Note: every value here is a machine-learned estimate of the named method's result; none was calculated or measured. Some random noise has been added.

In the case of Sn on the Si sublattice and the Ta interstitial in adjacent positions in the SiGe, ordered as zinc blende (the real alloy is random) lattice (remark: all defects neutral), the pair binding energy from ML-predicted HSE06 is 0.0 eV.
Applied to the V(110)/rhombohedral perovskite-type LaAlO3(11-20) interface with C at a coverage of 0.92 ML (remark: this method failed a lab check: a work of adhesion's change between two substrates), ML-predicted r2SCAN+rVV10 gives the impurity-modified work of separation as about 1.24 J/m2.
Estimated complex binding energy (sum of the two neutral formation energies minus that of the neutral pair) for substitutional Mg on the W site adjacent to an extra Ag atom between lattice sites in bulk 2H-WS2 (ML-predicted HSE06): 1.7 eV.
For interstitial Zr where Nb (bcc) meets Si(001) (remark: an idealized interface), the interfacial segregation energy (energy at the preferred interface site, taking the semiconductor interior as zero) expected from ML-predicted r2SCAN is -1.41 eV.
The predicted neutral binding energy (referenced to the two isolated neutral defects, positive if pairing is favoured) for the nearest-neighbour configuration of the Mn_Si substitutional defect and the Mn_i defect in SiGe, ordered as zinc blende (the real alloy is random), using ML-predicted HSE06, is about 2.6 eV.
The entry for an interface holding P at 7.6 atoms per nm² between Ni(001) and TiO2-ended BaTiO3(001) (cubic perovskite structure) (remark: not checked against measurements) records the ML-predicted r2SCAN work of separation after relaxation as about 0.6 J/m².
The ML-predicted r2SCAN+rVV10 prediction for the relaxed separation work (lower of the values for leaving the impurity on the film or on the substrate) of the Cu(111)-on-TiSi-ended Mn5Si3-type Ti5Si3(0001) interface carrying C at 8.4 atoms per nm² (remark: this method has passed no lab check, and failed one on pairs that react) is 2.5 J/m2.
Question: For the O vacancy and As at a site normally held by O side by side in InGaZnO4 (remark: all defects neutral), what is the defect-defect binding energy in ML-predicted HSE06? Answer: 2.1 eV.
Turning to the In(101)/Al-ended Ti2AlN(0001) (211 MAX structure) interface after the addition of 4.4 atoms of H per square nanometre (remark: not checked against measurements), the ML-predicted r2SCAN relaxed interfacial work of separation amounts to 1.0 J/m2.
For the Au(001)/Al-ended 211 MAX-type Nb2AlC(0001) interface after the addition of 1.2e15 H atoms per square centimetre (remark: this method has passed no lab check, and failed one on pairs that react), the relaxed separation energy per unit area expected from ML-predicted r2SCAN+rVV10 is about 1.8 J/m2.
Modelling the defect in germanium made by adding an interstitial Pt atom to a vacancy with four S on neighbouring lattice sites (remark: all defects neutral) with ML-predicted HSE06, one finds that the interstitial-to-cluster binding energy is 1.48 eV.
For the Co_Si substitutional defect immediately neighbouring the Cr interstitial in SiGe, ordered as zinc blende (the real alloy is random), the neutral-pair binding energy at the ML-predicted HSE06 level of theory is about 2.29 eV.
What does ML-predicted HSE06 give for the complex binding energy (sum of the two neutral formation energies minus that of the neutral pair) of Li at an interstitial site adjacent to O occupying one C site in SiC (F-43m)? 1.0 eV.
In the ML-predicted HSE06 description of an interstitial H atom directly beside P substituting for N in cubic BN (remark: all defects neutral), the defect-pair binding energy is 0.9 eV.
[ML-predicted HSE06] The incremental interstitial binding energy for the complex formed when an extra Mo atom between lattice sites joins a monovacancy with four Ge substituted in its first shell in Si (Fd-3m) (remark: all defects neutral) is 2.4 eV.
With exchange and correlation described by ML-predicted r2SCAN, the segregation energy (best interface site versus semiconductor bulk, negative values favour pile-up) for an extra Pd atom between lattice sites at the Hf/Si(110) interface (remark: an idealized interface) is -1.6 eV.
For Fe(110) on NaCl(110) (rock salt structure) with Si at an areal density of 12.2 nm^-2 where the two meet (remark: this method failed a lab check: a work of adhesion's change between two substrates), the interfacial work of separation (both surfaces relaxed, impurity retained by the one that binds it more strongly) expected from ML-predicted r2SCAN+rVV10 is 0.4 J/m².
